Output of a DFT surrogate (not simulated directly)

ML-r²SCAN+rVV10 predicts that Fm-3m TiC(100) on I-42d AgAlTe2(110) (remark: this method failed a lab check) has a work of separation of 0.7 J/m².